# Predictions of a model fitted to DFT (not first-principles results)

MnTi$_6$S$_{12}$ (C2/m, no. 12) / ML-r²SCAN / bulk modulus: 49 GPa
In$_3$GaPd$_4$ (P$\bar{4}$3m, no. 215), (100) surface / an ML model of the study of adsorption in HSE06 (starting from r²SCAN's structures) / adsorption energy of H by HSE06: -0.1 eV
non-crystalline ZnO-In$_2$O$_3$-SiO$_2$ (molar ratio 83:6.4:10.6) / ML-r²SCAN+rVV10 (remark: a learned potential made the glass) / density: 5.4 g/cm³
Zr$_2$AuCu (P2$_1$/m, no. 11) / ML-r²SCAN / estimated band gap: 0.0 eV
Li impurity in Pt at T = 900 K / ML-r²SCAN / free energy of segregation to grain boundaries: 0.0 eV
Rh$_4$PtZn$_2$Sn (P4/mmm, no. 123) / ML-r²SCAN / plasma frequency: 4.2 eV
amorphous Si-La-O-N (cation ratio Si:La = 78:22, N/(N+O) = 0.35) / ML-r²SCAN (remark: a learned potential made the glass) / formation energy: -2.4 eV/atom
amorphous In50La27Hf23 oxide / ML-r²SCAN+rVV10 (remark: a learned potential made the glass) / density: 7.2 g/cm³
non-crystalline Se$_{50}$Al$_{46}$As$_4$ / ML-r²SCAN+rVV10 (remark: a learned potential made the glass) / Young's modulus: 47 GPa
rhabdophane-type LaPO$_4$, (11$\bar{2}$0) surface / ML-r²SCAN / ionization potential: 7.0 eV
Mo$_3$Os/O-terminated diamond(111) Schottky contact / ML-r²SCAN / interface energy: -2.9 J/m²
Ga$_2$Al$_3$Sb$_3$S$_3$ (P1, no. 1) / ML-r²SCAN+rVV10 / estimated band gap: 1.4 eV
RbNaDy$_2$O$_4$ (P6$_3$mc, no. 186) / ML-HSE / electronic permittivity: 3.3
non-crystalline Al$_2$O$_3$-SiO$_2$-HfO$_2$ (molar ratio 61.3:21:17.7) / ML-r²SCAN (remark: a learned potential made the glass) / static dielectric constant: 9
Sr$_6$TiRu$_3$VO$_{18}$ (R3, no. 146) / ML-HSE / estimated band gap: 1.7 eV
LiScSn (P4/nmm, no. 129) / ML-r²SCAN / bulk modulus: 51 GPa
SrBiO(AsO4) (P-1) / ML-r²SCAN / static permittivity: 12
CuAsOSe (P21) / ML-GGA-PBEsol / shear modulus: 13 GPa
I23 Bi12GeO20(110) on P41212 SiO2(001) / ML-r²SCAN+rVV10 with HSE06 band edges / valence offset (film less substrate): 2.0 eV
La$_3$Au$_7$Ga$_4$ (Imm2, no. 44) / ML-r²SCAN / energy of formation: -0.7 eV per atom
amorphous Zn50Si46Ga4 oxide / ML-r²SCAN+rVV10 (remark: a learned potential made the glass) / density: 3.7 g/cm³
CrMoO$_4$ (I4$_1$md, no. 109) / ML-PBEsol+U / static permittivity: 27
non-crystalline ZrO$_2$-WO$_3$ (molar ratio 69:31) / ML-r²SCAN with HSE06's shift (remark: a learned potential made the glass; this method failed a lab check) / estimated Tauc gap: 4.2 eV
GdThCr$_7$Te$_{20}$ (P4, no. 75) / ML-r²SCAN+rVV10 (remark: without LO-TO splitting) / top optical phonon: 237 cm⁻¹
Co(10$\bar{1}$1) [P6$_3$/mmc]/SiO$_2$(101) [I$\bar{4}$2d] / ML-r²SCAN+rVV10 (remark: this method failed a lab check) / work of separation: 2.1 J/m²
Hf2Au on Ge(111) / ML-r²SCAN / interface energy: 0.3 J/m²
Si19As4 (P3m1), temperature: 300 / ML-r²SCAN / mean lattice thermal conductivity with one isotope of each element at 300 K by the Boltzmann equation in r2SCAN: 43 W/(m K)
ScZr$_3$ (Pm$\bar{3}$m, no. 221) / ML-r²SCAN / estimated band gap: 0.0 eV
Ga(IO$_3$)$_3$ (P6$_3$, no. 173) / ML-r²SCAN (remark: without LO-TO splitting) / top optical phonon: 833 cm⁻¹
SrPtAl$_{11}$ (C2/m, no. 12) / ML-r²SCAN / plasma frequency: 6.1 eV
VAuGe (Fdd2, no. 43) / ML-r²SCAN+rVV10 / bulk modulus: 126 GPa
As impurity in Ta at T = 450 K / ML-r²SCAN / free energy of segregation to grain boundaries: -1.4 eV